ML-r2SCAN gives Fe2Ni2Ge3 (Amm2) an elastic constant C66 of 75 GPa.

ML-r2SCAN predicts that Co2Ni3Zn3 (Pbam) has a min(E_non-FM) − EFM of 4 meV per magnetic atom.

ML-r2SCAN+U gives NbCu2Ag14RuF31 (P-1) an energy width of the spin-wave spectrum of 14 meV.

ML-r2SCAN+rVV10 gives tetragonal tellurium dioxide (101) covered by hexagonal aluminum nitride (11-20) a minimum interfacial distance of 1.8 Å.

ML-r2SCAN predicts that YbC6 (P63/mmc, hexagonal) has an elastic constant C33 of 179 GPa.

ML-r2SCAN predicts that Sr2La3NpN6 (C2/m) has a conduction-band density-of-states effective mass of 1.0 m₀.

ML-r2SCAN+U+rVV10 shifted to the HSE06 gap gives Ni2AgF8 (P-1) an ideal solar cell efficiency η (thickness L = 0.5 μm, direct absorption) of 23 %.

ML-r2SCAN+rVV10 predicts that BaSiS3 (C2/m, monoclinic) has a predicted band-gap deformation potential dE_g/d ln V of 1.7 eV.